At the ML-r²SCAN level, a neutral Te vacancy in Te3Si4 (C2/m) (Te-rich) shows a ΔEf of 1.74 eV.
At the ML-r²SCAN+rVV10 level, a neutral La vacancy in Y2LaTe (R-3m) (La-rich) shows a ΔEf of 1.66 eV.
At the ML-r²SCAN+rVV10 level, a neutral Ag vacancy in Tl4Ag4Si2Te9 (Pbam) (Ag-rich) shows a ΔEf of 0.41 eV.
At the ML-r²SCAN level, a neutral Cs vacancy in BaCsSF (P4/nmm) (Cs-rich) shows a ΔEf of 3.65 eV.
At the ML-r²SCAN level, a neutral Ho vacancy in HoPtZn (Pnma) (Ho-rich) shows a ΔEf of 3.53 eV.
At the ML-r²SCAN+rVV10 level, a neutral Li vacancy (Vac(Li)) in orthorhombic VAuLi2O2 (Imm2) (Li-rich) shows a ΔEf of 2.01 eV.
At the ML-r²SCAN level, a neutral O vacancy (V(O)) in triclinic Ti8ScZn4Mg3O24 (P-1) (O-rich) shows a ΔEf of 5.33 eV.
According to ML-r²SCAN+U, a neutral O vacancy (V(O)) in monoclinic Mn2CoSr3O9 (C2/m) (O-rich) has a ΔEf of 0.61 eV.